Crystal	Symmetry	Theory	Result
interface of In0.25Ga0.75As0.0625Sb0.9375 with In0.25Al0.75As0.875P0.125, strained to In0.875Al0.125As (001)	-	ML-HSE06+SOC	predicted E_g(second layer) 1.45 eV
Y2SeS2	Immm	ML-r²SCAN	cohesive energy 5.67 eV per atom
Na2W3S4	R-3	ML-r2SCAN+rVV10	energy spacing of the two uppermost valence bands 0.104 eV
Mg2Al4SbS9	P-3m1	ML-r2SCAN shifted to the HSE06 gap	refractive index along the c axis at 589 nm 2.48